Estimated by a model fitted to DFT

According to surrogate HSE06, interstitial carbon adjacent to germanium at the gallium position ($\mathrm{C_{i}}$–$\mathrm{Ge_{Ga}}$) in alpha-GaN has a binding energy of the complex (($\mathrm{Ge_{Ga}}$–$\mathrm{C_{i}}$)[+] from $\mathrm{Ge_{Ga}}$[+] + $\mathrm{C_{i}}$[0], energy released on pairing) of 0.15 eV.